At the ML-r2SCAN meta-GGA level, Ge2In3RhSc2Y in Amm2, no. 38 shows a cohesive energy per atom of 4.37 eV/atom.
According to ML-r2SCAN+rVV10, Ti2C(100) [Fd-3m] with a Ba2Nb5O9(001) [P4/mmm] overlayer has a contact potential across the interface of -0.71 eV.
At the ML-r2SCAN+rVV10 level, AgFSSr in P4/nmm, no. 129 shows a Young's modulus (Y) of 85 GPa.
At the ML-r2SCAN+rVV10 level, Cl4Sn in P21/c, no. 14 shows a volume per atom of 30.1 Å3/atom.
According to ML-r2SCAN + spin-orbit coupling, NbS3Cl8 in P-1 has a spin splitting of the conduction band of 0.0 meV.
According to ML-r2SCAN+rVV10, CdGaLaS in P-6m2, no. 187 has a resistivity × MFP along the best axis of 25.5 ×10⁻¹⁶ Ω m².
At the ML-r2SCAN meta-GGA level, Ac17Al4N33Si9 in F-43m, no. 216 shows a r2SCAN gap without SOC of 2.09 eV.
According to ML-r2SCAN meta-GGA, Co5Si3 in I4/mcm, no. 140 has an elastic stiffness constant C33 of 370 GPa.
At the ML-r2SCAN+rVV10 shifted to the HSE06 gap level, Cs4GaBr5 in I4 shows a RI at 589 nm of 1.77.
According to ML-r2SCAN meta-GGA, Hf5Nb4Y in P4/mmm, no. 123 has an interband ε2 at 3 eV of 14.2.
According to ML-r2SCAN meta-GGA, CaMgP2O7 in P-1 has a below-gap reflectance of 0.0585.
According to ML-r2SCAN meta-GGA, CrO4Zn in Cmcm, no. 63 has an integrated molar absorption coefficient of the strongest IR band of 1320 km/mol.
At the ML-r2SCAN meta-GGA level, BaMgO2 in I-42d, no. 122 shows a sum of IR intensities of 2373 km/mol.
According to ML-r2SCAN meta-GGA, Np21S8 in I4/m, no. 87 has a Pugh's ratio B/G of 1.63.
According to ML-r2SCAN+U, Rb2NaNi3F12 in P-1 has a transverse wave speed cT of 2.33 km s⁻¹.
According to ML-r2SCAN+rVV10 shifted to the HSE06 gap, AlGaNiSe2Te2 in C2, no. 5 has a Δn(λ → ∞) of 0.230.